Estimated by a model fitted to DFT

Task: estimate the ML-estimated r2SCAN+rVV10 result for P63/mmc Ti2GaN(10-10) on I4/mmm Bi2O2Se(101) (remark: this method failed a lab check: work of separation).
Answer: interface separation energy 1.06 J/m²

Task: estimate the ML-estimated r2SCAN+rVV10 result for Fm-3m Al(110) on Im-3m Ta(100).
Answer: interface separation energy 3.82 J/m²

Q: What does ML-estimated r2SCAN+rVV10 give for Pm-3m BaSnO3(110) on Fm-3m GeTe(110)?
A: The interface separation energy is 1.34 J/m².

Q: What does ML-estimated r2SCAN+rVV10 give for TiN(001) on Ti2N(111) (anti-rutile structure) (remark: this method has passed no lab check, and failed one on pairs that react)?
A: The work of interfacial separation per unit area is 2.48 J/m².

Q: What does ML-estimated r2SCAN+rVV10 give for a Mn5Si3-type Y₅Si₃ (101̄0)/hexagonal NbB₂ (101̄1) junction?
A: The interface separation energy is 3.21 J/m².

Task: estimate the ML-estimated r2SCAN+rVV10 result for a cubic ScPd₃ (110)/MoSi2-type TaNi₂ (110) junction.
Answer: interface separation energy 4.13 J/m²

Q: What does ML-estimated r2SCAN+rVV10 give for a tetragonal ZnF₂ (100)/rhombohedral RbLuSe₂ (101̄4) junction?
A: The interface separation energy is 0.83 J/m².

Task: estimate the ML-estimated r2SCAN+rVV10 result for a cubic AgCl (100)/β-Ba₂TiO₄ (001) junction.
Answer: interface separation energy 0.87 J/m²

Task: estimate the ML-estimated r2SCAN+rVV10 result for a fcc Al (110)/hexagonal Mo₂GaC (101̄2) junction.
Answer: interface separation energy 2.85 J/m²

Task: estimate the ML-estimated r2SCAN+rVV10 result for Ag (111) on CaMoO₄ (001) (remark: this method failed a lab check: a work of adhesion's change between two substrates).
Answer: work of interfacial separation per unit area 0.5 J/m²

Q: What does ML-estimated r2SCAN+rVV10 give for a C49 ZrSi₂ (001)/cubic TiIr₃ (110) junction?
A: The interface separation energy is 4.56 J/m².

Task: estimate the ML-estimated r2SCAN+rVV10 result for a tetragonal V₃B₂ (100)/cubic SrF₂ (111) junction (remark: this method failed a lab check: work of separation).
Answer: interface separation energy 0.93 J/m²

Task: estimate the ML-estimated r2SCAN+rVV10 result for a cubic TmAu (111)/ilmenite-type CaSnO₃ (0001) junction (remark: this method failed a lab check: work of separation).
Answer: interface separation energy 1.72 J/m²

Q: What does ML-estimated r2SCAN+rVV10 give for a C15 ScNi₂ (100)/cubic LaSn₃ (111) junction?
A: The interface separation energy is 2.48 J/m².

Q: What does ML-estimated r2SCAN+rVV10 give for a cubic ZrIr₃ (111)/C15 ZrW₂ (111) junction?
A: The interface separation energy is 5.83 J/m².

Q: What does ML-estimated r2SCAN+rVV10 give for Be (0001) on CaWO₄ (112) (remark: this method failed a lab check: a work of adhesion's change between two substrates)?
A: The work of interfacial separation per unit area is 0.7 J/m².

Task: estimate the ML-estimated r2SCAN+rVV10 result for a tetragonal Y₂BiO₂ (101)/tetragonal LaCuOS (102) junction (remark: this method failed a lab check: work of separation).
Answer: interface separation energy 0.97 J/m²

Q: What does ML-estimated r2SCAN+rVV10 give for a fcc Al (100)/hexagonal LaGa₂ (101̄2) junction?
A: The interface separation energy is 1.84 J/m².

Task: estimate the ML-estimated r2SCAN+rVV10 result for a stannite Cu₂CdGeTe₄ (001)/rock-salt MgO (100) junction.
Answer: interface separation energy 0.54 J/m²

Task: estimate the ML-estimated r2SCAN+rVV10 result for I4/m Nb4N5(100) on I4/mmm Sr4P2O(101) (remark: this method failed a lab check: work of separation).
Answer: interface separation energy 1.42 J/m²

Task: estimate the ML-estimated r2SCAN+rVV10 result for a MoSi2-type TaNi₂ (001)/monoclinic Li₃TaO₄ (001) junction (remark: this method failed a lab check: work of separation).
Answer: interface separation energy 1.95 J/m²

Task: estimate the ML-estimated r2SCAN+rVV10 result for a cubic AuZn (111)/tetragonal Zr₅Te₄ (100) junction.
Answer: interface separation energy 1.13 J/m²

Task: estimate the ML-estimated r2SCAN+rVV10 result for a ZrSi2-type HfGe₂ (001)/hexagonal WC (112̄0) junction.
Answer: interface separation energy 3.34 J/m²

Q: What does ML-estimated r2SCAN+rVV10 give for P6322 Ni3N(0001) on F-43m CdS(111)A (remark: this method failed a lab check: work of separation)?
A: The interface separation energy is 1.86 J/m².

Q: What does ML-estimated r2SCAN+rVV10 give for I4/mcm Nb5Si3(101) on Fm-3m Au(111)?
A: The interface separation energy is 3.09 J/m².

Q: What does ML-estimated r2SCAN+rVV10 give for Ni (001) on LaAlO₃ (101̄4) (remark: this method failed a lab check: a work of adhesion's change between two substrates)?
A: The work of interfacial separation per unit area is 1.63 J/m².

Task: estimate the ML-estimated r2SCAN+rVV10 result for a CsCl-type NdCd (110)/marcasite-type NiSb₂ (010) junction.
Answer: interface separation energy 2.22 J/m²

Q: What does ML-estimated r2SCAN+rVV10 give for Fe (110) on AlN (112̄0) (remark: this method failed its lab check)?
A: The work of interfacial separation per unit area is 2.57 J/m².

Q: What does ML-estimated r2SCAN+rVV10 give for a hexagonal Zr₃Al₃C₅ (0001)/orthorhombic YSi (010) junction?
A: The interface separation energy is 1.92 J/m².

Q: What does ML-estimated r2SCAN+rVV10 give for a cubic ZrO₂ (110)/cubic CsH (110) junction?
A: The interface separation energy is 1.26 J/m².

Q: What does ML-estimated r2SCAN+rVV10 give for P-6m2 WN(10-10) on I4/mmm TaNi2(110)?
A: The interface separation energy is 2.89 J/m².

Q: What does ML-estimated r2SCAN+rVV10 give for P-6m2 ZrTe(11-20) on Pm-3n Nb3Sn(111)?
A: The interface separation energy is 2.63 J/m².